Estimates, from a fitted model

# ML-estimated band gap [eV]; ML-estimated thermal conductivity [W/(m K)]; ML-estimated polycrystalline shear modulus [GPa]; ML-estimated static relative permittivity
Pr1.9La0.1N3 = 1.25, 2.4, 56, 29
RbTmSiS4 = 3.54, 1.3, 16.1, 10
Sr3SnS4 (Cmmm) = 2.41, 1.5, 30.9, 26
As2DyRb2S7 (P2_1/c) = 2.16, 0.9, 10.9, 10
CaHf0.9Zr0.1O3 = 5.91, 3.3, 97, 29
Mn0.96O0.04C2S2N2 = 4.22, 3.6, 11.2, 6.3
TmAlAg2Se4 = 1.99, 0.49, 18.5, 12
Ca2AlNb0.9Y0.1O6 = 4.23, 2.9, 101, 23
C6.65Cd0.35H4S = 2.53, 3.0, 4.59, 4.4
Cu3NbS2.72Se1.28 = 2.33, 2.9, 26.4, 6.5
SrAlBiTe = 0.81, 1.6, 19.0, 15
Rb2PdP2O6 = 3.06, 2.0, 16.3, 5.6
Cs5GeCo3 = 1.51, 0.9, 4.13, 9
Na9InP2Ag3As3 = 1.10, 0.9, 15.9, 14
AgYbTe2 = 0.87, 0.80, 18.8, 19
SbSe7Tb3 = 1.10, 0.72, 29.3, 23
Ge0.01Te0.99Pb0.99Se0.01 = 0.30, 1.8, 23.2, 390
BeTe0.06S0.94 = 3.91, 33, 62, 7.4
Rb2Hg3Te4 = 1.59, 0.35, 9.7, 14
H2S0.8O0.2 = 4.80, 2.0, 5.1, 4.8
CeCrIn2O6 = 2.00, 3.1, 69, 20
Cs0.97In0.03TmZnSe3 = 2.45, 0.9, 16.5, 11
Sr2H8PtO8 = 3.06, 1.4, 24.8, 10
CaTe0.92Se0.08 = 3.59, 3.9, 26.7, 11
In1.91Pt0.09O3.01 = 3.09, 7.3, 63, 13
Fe4SiC4 = 0.74, 10, 110, 23
Na2LiBi3Se3S3 = 0.72, 0.64, 20.7, 56
Br6O3P3PrZn = 3.91, 0.9, 8.9, 6.8
Zn3Cd2Na3S8 = 2.91, 1.8, 17.7, 9
Ta11Cu2S30 = 1.00, 2.7, 29.8, 20
Cs2Ge2Hg3S8 = 2.80, 0.49, 11.3, 12
La0.95Nd0.05BrO = 5.31, 2.4, 32.9, 15